Task: estimate the ML-r²SCAN result for SrSnAs2O8 (P-3).
Answer: effective hole mass 3.20 m₀

Task: estimate the ML-r²SCAN+rVV10 result for a-Ta2O5-Bi2O3-TeO2 (molar ratio 39.8:37.2:23) (remark: a learned potential made the glass).
Answer: formation energy -2.22 eV/atom

Q: What does ML-HSE give for SrBeO2 (P3121)?
A: The estimated band gap is 6.15 eV.

Q: What does ML-r²SCAN+rVV10 give for UCa2Tl3Te6 (C2/m)?
A: The electron effective mass is 4.6 m₀.

Task: estimate the ML-r²SCAN result for Sb in Ti at 900 K.
Answer: Gibbs energy of GB segregation -0.30 eV

Task: estimate the ML-r²SCAN result for GaU3SiO12 (P-1).
Answer: high-frequency relative permittivity 4.48

Task: estimate the ML-r²SCAN+rVV10 with HSE06 band edges result for AgMg(110)/MgSiN2(010).
Answer: n-type SBH 2.87 eV

Q: What does ML-r²SCAN+rVV10 give for monolayer BiOCl on Cu(100)?
A: The unrelaxed W_sep is 0.47 J/m2.

Q: What does ML-r²SCAN give for Ge2Zr2O (Cmce)?
A: The modulus of rigidity is 70 GPa.

Q: What does ML-r²SCAN+rVV10 give for Li2V3SiTc3W3S21 (P1)?
A: The ΔH_f is -0.97 eV/atom.

Task: estimate the ML-r²SCAN+rVV10 result for amorphous Sn51Ga35Zn14 oxide (remark: a learned potential made the glass).
Answer: Young modulus 126 GPa

Q: What does ML-r²SCAN+rVV10 give for Na9Nd3InBi4 (P1)?
A: The bulk elastic modulus is 26.5 GPa.

Task: estimate the ML-r²SCAN+rVV10 with HSE06 band edges result for a rhombohedral MoS2(0001)/ZrCl2(0001) heterostructure, lattice match 2.
Answer: band offset VBM(MoS2) − VBM(ZrCl2) -0.82 eV

Q: What does an ML model of a learned potential give for a-Te44Ge36Si20?
A: The specific mass is 4.75 g cm⁻³.

Q: What does ML-HSE give for I on Te's site in Zn2AlSbTe2 (Cc) (remark: further charges may be stable)?
A: The trap level E_t − E_v (+1/0) is 1.96 eV.

Q: What does ML-r²SCAN give for ordered Mg0.5Zn0.5Al(001) surface (I-4m2)?
A: The WF is 4.02 eV.

Q: What does ML-r²SCAN give for Tc2TlCsO8 (Pmn21)?
A: The static k value is 7.9.

Task: estimate the ML-r²SCAN+rVV10 result for the As2S3(010)/NiSi2(110) interface (remark: this method failed a lab check).
Answer: work of separation 0.53 J/m2

Q: What does ML-r²SCAN give for the (110) surface of Rh4AuAs12 (Im-3)?
A: The surface energy per unit area is 0.91 J/m2.

Task: estimate the ML-r²SCAN result for W2Ru4O(331) surface (Fd-3m).
Answer: surface energy per unit area 2.55 J/m2

Q: What does ML-HSE give for TiAsO4 (P21/c)?
A: The high-frequency relative permittivity is 4.02.

Q: What does ML-r²SCAN+U and HSE06 give for Ni4SrO8 (R-3m)?
A: The static k value is 9.9.

Task: estimate the ML-r²SCAN result for the Mg–Ca exchange defect in CaMgO2 (R-3m) (charge: 0).
Answer: antisite pair formation energy (nearby sites) 0.34 eV

Task: estimate the ML model of the study of a defect (r²SCAN, against HSE06's band edges) result for an interstitial hydrogen atom in Cu4PSe4I (I-4) (remark: further charges may be stable).
Answer: defect formation energy at mid-gap under the most favorable growth conditions 1.55 eV